Machine-learning estimates, not calculations

Compound, Method, Remark, Work of separation [J/m²]
Pm-3m CuAu3(111) on Pm-3m ScPt3(111), surrogate r²SCAN+rVV10, -, 3.4
tetragonal TlInSe₂(211)/tetragonal AgIn₅Se₈(001), surrogate r²SCAN+rVV10, -, 0.4
rock-salt NdN(100)/cubic LaAlO₃(100), surrogate r²SCAN+rVV10, -, 2.6
cubic TbHg(110)/orthorhombic RbO(001), surrogate r²SCAN+rVV10, this method failed a lab check: work of separation, 0.4
orthorhombic AuSn₄(001)/rhombohedral SnSb₂Te₄(0001), surrogate r²SCAN+rVV10, this method failed a lab check: work of separation, 0.4
orthorhombic Co₂Si(001)/orthorhombic TiSi(110), surrogate r²SCAN+rVV10, -, 4.3
tetragonal Ta₂B(001)/cubic SrMg(100), surrogate r²SCAN+rVV10, -, 2.6
hexagonal WC(10-11)/tetragonal Zr₃GeO₈(101), surrogate r²SCAN+rVV10, this method failed a lab check: work of separation, 2.4
rhombohedral PdCoO₂(0001)/hexagonal C(0001), surrogate r²SCAN+rVV10, -, 1.4
Fd-3m HfW2(110) on R-3c InF3(10-14), surrogate r²SCAN+rVV10, this method failed a lab check: work of separation, 3.1
trigonal Ti₆O(10-10)/fcc Au(111), surrogate r²SCAN+rVV10, -, 4.2
hexagonal Re(0001)/hexagonal Hf₂S(10-12), surrogate r²SCAN+rVV10, -, 4.1
cubic LaSn₃(100)/orthorhombic BaCO₃(101), surrogate r²SCAN+rVV10, this method failed a lab check: work of separation, 0.7
P63/mmc AlTi4N3(0001) on Fm-3m CoSi2(110), surrogate r²SCAN+rVV10, -, 4.9
cubic HfB₁₂(111)/rosiaite-type PbSb₂O₆(11-20), surrogate r²SCAN+rVV10, this method failed a lab check: work of separation, 3.4
fcc Pt(100)/tetragonal BaNb₄O₆(001), surrogate r²SCAN+rVV10, -, 2.3
tetragonal W₂B(211)/orthorhombic CoB(210), surrogate r²SCAN+rVV10, -, 5.1
fcc Ni(110)/tetragonal Fe₂B(001), surrogate r²SCAN+rVV10, -, 4.6
hexagonal NbN(10-10)/AlB2-type YbSi₂(11-21), surrogate r²SCAN+rVV10, -, 1.7
R-3m Bi2Te2S(0001) on P63/mmc WS2(0001), surrogate r²SCAN+rVV10, -, 0.3
tetragonal NbAs(001)/tetragonal CuAl₂(110), surrogate r²SCAN+rVV10, -, 3.7
Cmce CoGe2(201) on I4/mcm Hf2Si(211), surrogate r²SCAN+rVV10, -, 3.2
CuPd(110) on YTaO4(010) (M′-fergusonite structure), surrogate r²SCAN+rVV10, this method failed a lab check: a work of adhesion's change between two substrates, 1
monoclinic TaSb₂(10-1)/hexagonal Ru₇B₃(10-10), surrogate r²SCAN+rVV10, -, 2.7
Pnma Ir2Si(001) on P-6m2 NbN(10-12), surrogate r²SCAN+rVV10, -, 4.7
fcc Au(110)/hexagonal SrP(10-10), surrogate r²SCAN+rVV10, this method failed a lab check: work of separation, 2.1
I4/mmm Pa(110) on Pnma Ni3B(010), surrogate r²SCAN+rVV10, -, 5.4
cubic NaCl(110)/cubic ZnS(110), surrogate r²SCAN+rVV10, -, 0.7
P-6m2 MoP(10-11) on P4/mmm TiAlN2(001) [rock salt (100)], surrogate r²SCAN+rVV10, -, 3
P63/mmc Ti3SiC2(0001) on Fm-3m ScSb(100), surrogate r²SCAN+rVV10, -, 2.8
monoclinic NbSe₃(001)/tetragonal Ta₂Se(001), surrogate r²SCAN+rVV10, -, 0.5
cubic MgAl₂O₄(110)/cubic CsAu(100), surrogate r²SCAN+rVV10, -, 0.7